Estimated by a model fitted to DFT

Crystal; Functional; Remark; Work of separation [J/m²]
P6/mmm MgB2(0001) on Pnnm CrB4(001); surrogate r2SCAN+rVV10; -; 4.87
Cmcm SrSn(001) on R-3c Ni3C(01-12); surrogate r2SCAN+rVV10; -; 2.48
YB12(110)/PbTe(110) interface; surrogate r2SCAN+rVV10; this method failed a lab check: work of separation; 1.2
KTaO3(110) with a Na(110) overlayer; surrogate r2SCAN+rVV10; this method failed a lab check: a work of adhesion's change between two substrates; 0.81